Q: What does ML-r2SCAN+rVV10 give for tetragonal Cu$_2$CdGeSe$_4$ (103) deposited on hexagonal AlN (10$\bar{1}$0) (remark: this method failed a lab check)?
A: The W$_{sep}$ is 1.19 J/m².

Q: What does ML-r2SCAN+rVV10 give for rhombohedral Bi (01$\bar{1}$2) deposited on cubic GaN (110) (remark: this method failed a lab check)?
A: The W$_{sep}$ is 0.81 J/m².

Task: estimate the ML-r2SCAN+rVV10 result for Pbca HfO2(010) on P-3m1 AgScSe2(10-10), fit 2 (remark: this method failed a lab check).
Answer: W$_{sep}$ 1.38 J/m²

Q: What does ML-r2SCAN+rVV10 give for tetragonal TiAl$_3$ (112) deposited on orthorhombic ThS$_2$ (100) (remark: this method failed a lab check)?
A: The W$_{sep}$ is 1.30 J/m².

Task: estimate the ML-r2SCAN+rVV10 result for cubic GaP (110) deposited on rhombohedral Bi$_2$Te$_3$ (0001) (remark: this method failed a lab check).
Answer: W$_{sep}$ 0.26 J/m²

Q: What does ML-r2SCAN+rVV10 give for tetragonal CuInTe$_2$ (001) deposited on TiSi$_2$ (001) [Fddd], coincidence cell 4 (remark: this method failed a lab check)?
A: The W$_{sep}$ is 1.49 J/m².

Task: estimate the ML-r2SCAN+rVV10 result for P4/mmm MnPt(001) on Pm-3m BaZrO3(100) (remark: this method failed a lab check).
Answer: W$_{sep}$ 1.88 J/m²

Task: estimate the ML-r2SCAN+rVV10 result for cubic Ti$_3$InN (110) deposited on tetragonal LaOCl (001) (remark: this method failed a lab check).
Answer: W$_{sep}$ 0.99 J/m²

Task: estimate the ML-r2SCAN+rVV10 result for tetragonal RuO$_2$ (100) deposited on hexagonal Ti$_5$Si$_3$ (0001) (remark: this method failed a lab check).
Answer: W$_{sep}$ 5.87 J/m²

Task: estimate the ML-r2SCAN+rVV10 result for I4/mmm HfH2(101) on Fm-3m ThN(100) (remark: this method failed a lab check).
Answer: W$_{sep}$ 1.85 J/m²

Q: What does ML-r2SCAN+rVV10 give for Fm-3m Pt(100) on Cmce Ba5Sb4(100) (remark: this method failed a lab check)?
A: The W$_{sep}$ is 2.85 J/m².

Task: estimate the ML-r2SCAN+rVV10 result for cubic ZrO$_2$ (110) deposited on monoclinic Bi$_2$O$_3$ (010) (remark: this method failed a lab check).
Answer: W$_{sep}$ 1.19 J/m²

Q: What does ML-r2SCAN+rVV10 give for hexagonal MoS$_2$ (0001) deposited on cubic Rh$_2$P (100), coincidence cell 3 (remark: this method failed a lab check)?
A: The W$_{sep}$ is 1.89 J/m².

Task: estimate the ML-r2SCAN+rVV10 result for cubic BeTe (110) deposited on rhombohedral Ga$_2$O$_3$ (0001), coincidence cell 3 (remark: this method failed a lab check).
Answer: W$_{sep}$ 0.92 J/m²

Q: What does ML-r2SCAN+rVV10 give for hexagonal V$_2$GaC (0001) deposited on hexagonal AlB$_2$ (0001) (remark: this method failed a lab check)?
A: The W$_{sep}$ is 5.87 J/m².

Q: What does ML-r2SCAN+rVV10 give for orthorhombic WTe$_2$ (001) deposited on tetragonal Ta$_2$Si (112) (remark: this method failed a lab check)?
A: The W$_{sep}$ is 1.37 J/m².

Task: estimate the ML-r2SCAN+rVV10 result for orthorhombic RuAl$_2$ (111) deposited on rhombohedral ZnPtF$_6$ (01$\bar{1}$2) (remark: this method failed a lab check).
Answer: W$_{sep}$ 3.02 J/m²

Task: estimate the ML-r2SCAN+rVV10 result for orthorhombic ScSi (001) deposited on cubic TiW (111) [bcc (111)] (remark: this method failed a lab check).
Answer: W$_{sep}$ 3.70 J/m²

Q: What does ML-r2SCAN+rVV10 give for tetragonal Bi$_2$MgO$_6$ (110) deposited on tetragonal Nb$_5$Si$_3$ (101) (remark: this method failed a lab check)?
A: The W$_{sep}$ is 5.61 J/m².

Task: estimate the ML-r2SCAN+rVV10 result for I-42d MgGeP2(101) on P4/nmm InBi(001) (remark: this method failed a lab check).
Answer: W$_{sep}$ 0.62 J/m²

Q: What does ML-r2SCAN+rVV10 give for orthorhombic CuSe$_2$ (101) deposited on tetragonal ZrO$_2$ (001) (remark: this method failed a lab check)?
A: The W$_{sep}$ is 0.43 J/m².

Task: estimate the ML-r2SCAN+rVV10 result for orthorhombic RuAs$_2$ (010) deposited on trigonal CaMg$_2$Bi$_2$ (0001) (remark: this method failed a lab check).
Answer: W$_{sep}$ 0.96 J/m²

Task: estimate the ML-r2SCAN+rVV10 result for tetragonal MoB (001) deposited on cubic LiGa (111) (remark: this method failed a lab check).
Answer: W$_{sep}$ 1.96 J/m²

Q: What does ML-r2SCAN+rVV10 give for Fm-3m Co(111) on Cmcm TaB(010) (remark: this method failed a lab check)?
A: The W$_{sep}$ is 5.25 J/m².